Surrogate-model predictions

compound, space group, case, theory, remark, result
monoclinic HfO2, -, complex of indium substituting for hafnium and selenium replacing an oxygen atom, ML-predicted HSE06, shallow levels aren't counted, +7/+5 charge-state transition energy above the VBM 0.4 eV
anatase TiO2, -, N_O-Zr_Ti complex, ML-estimated HSE06, shallow levels aren't counted, transition level above valence band (+5/-1) 2.13 eV
silicon, -, Au_Si-O_Si pair, ML-estimated HSE06, shallow levels aren't counted, (0/-1) level measured from the valence band maximum 0.79 eV
cubic Y2O3, Ia-3, F on O's site next to Te on O's site, estimated HSE06, shallow levels aren't counted, ε(+1/-1) − E_V 4.77 eV
wurtzite AlN, P63mc, Sn in place of one Al atom paired with Zr substituting for Al, ML-estimated HSE06, shallow levels aren't counted, transition level above valence band (+2/0) 3.65 eV
tetragonal rutile SnO2, -, Li on the Sn site paired with interstitial N, ML-estimated HSE06, shallow levels aren't counted, ε(0/-1) referenced to the valence band edge 1.67 eV
HfZrO4, Pc, "Ge substituting for Zr paired with Re at a Hf site, an ordered alloy", ML-HSE06, shallow levels aren't counted, (-3/-4) level measured from the valence band maximum 5.09 eV
bixbyite In2O3, -, "nearest-neighbor pair of an extra, interstitial Co atom and Cd on the In site", ML-estimated HSE06, shallow levels aren't counted, transition level above valence band (+1/0) 2.44 eV